Calculated results with some random noise added

With approximate HSE06, we obtain for interstitial Si atoms carrying total charge 0 in GaP (zinc-blende) a migration enthalpy (in all three dimensions) of 0.68 eV.